# Values estimated by a neural network (not first-principles results)

* Hg7CrAs15S29 (P21, No. 4): ML-r²SCAN average electron effective mass 2.1 m_e
* La2MgO4 (I41/a, No. 88): ML-r2SCAN+U average electron effective mass 1.2 m_e
* Zn6GeF16 (Cccm, No. 66): ML-r2SCAN+rVV10 average electron effective mass 0.5 m_e
* TlHfO6As (P-1, No. 2): ML-r²SCAN average electron effective mass 0.5 m_e
* Pb2Cs3I4Cl3 (Imm2, No. 44): ML-r2SCAN+rVV10 average electron effective mass 0.3 m_e
* MgScGaO4 (Imma): ML-r²SCAN average electron effective mass 0.4 m_e
* MgTi2TeO6 (C2/c): ML-r²SCAN average electron effective mass 3 m_e
* PdCu3Br8 (C2/m, No. 12): ML-r2SCAN+U+rVV10 average electron effective mass 5 m_e
* MgBeSiO7B2 (R3, No. 146): ML-r²SCAN average electron effective mass 0.6 m_e
* CuGaAlF7 (P-1): ML-r²SCAN average electron effective mass 0.6 m_e
* Sn3BN5 (P21/m): ML-r²SCAN average electron effective mass 0.24 m_e
* NpTlH2Br8 (P-1, No. 2): ML-r2SCAN+rVV10 average electron effective mass 13 m_e
* Sr3H3Br2ClO3 (Pbcm, No. 57): ML-r²SCAN average electron effective mass 0.4 m_e
* FrCoMo2O8 (R3): ML-r2SCAN+U average electron effective mass 9 m_e
* PtSe2Cl6 (P21, No. 4): ML-r2SCAN+rVV10 average electron effective mass 1.7 m_e
* Na6SbP (P-6m2, No. 187): ML-r2SCAN+rVV10 average electron effective mass 0.13 m_e
* SrSn2O5 (P212121): ML-r²SCAN average electron effective mass 0.3 m_e
* Sn2AlCuO6 (C2/m, No. 12): ML-r2SCAN+rVV10 average electron effective mass 0.5 m_e
* C9H19O4PSi (P21, No. 4): ML-r2SCAN+rVV10 average electron effective mass 4 m_e
* CuAg3S2 (I41/a, No. 88): ML-r²SCAN average electron effective mass 0.4 m_e
* Pb10SnAg2Mn5Br36 (P-1, No. 2): ML-r2SCAN+rVV10 average electron effective mass 4 m_e
* C15H8Te5NO3 (P-1, No. 2): ML-r2SCAN+rVV10 average electron effective mass 2.4 m_e
* Cr2Ga2NiMgO8 (C2, No. 5): ML-r2SCAN+U average electron effective mass 2.4 m_e
* NaH5P2O6 (C2/c, No. 15): ML-r²SCAN average electron effective mass 1.9 m_e